ML-r2SCAN with spin–orbit coupling gives Rb₂HgHCl₅ (space group Pna2₁) a spin-splitting strength α in the conduction band of 0.070 eV Å.
ML-r2SCAN+rVV10 predicts that FrAcSe₂ (space group R3̄m) (T = 300 K) has a lattice thermal diffusivity of 2.1 mm²/s.
ML-DFT (r2SCAN) gives FeCu₉SnTe₂S₈ (space group Cm) a total DOS at the Fermi energy of 0.29 per eV per atom.
ML-r2SCAN+rVV10 gives Ni₁₀Sb₂Rh₁₂O (space group P3̄1m) an unscreened free-electron (Drude) plasma energy of 3.2 eV.